Estimates, from a fitted model

For GeGa2Mo2: ML-estimated bulk modulus B ≈ 130 GPa